Rough figures, taken from calculations and perturbed at random

Task: estimate the approximate HSE06 result for substitutional Sn on the Hf sublattice next to a F interstitial in monoclinic HfO2 [P21/c] (remark: Sn_Hf–F_i(+1) can rearrange into a lower defect; Sn_Hf–F_i(+1) is lower with its parts further apart; Sn_Hf–F_i can rearrange into a lower defect; F_i(+1) can rearrange into a lower defect; F_i can rearrange into a lower defect).
Answer: binding energy of the +1 complex -0.06 eV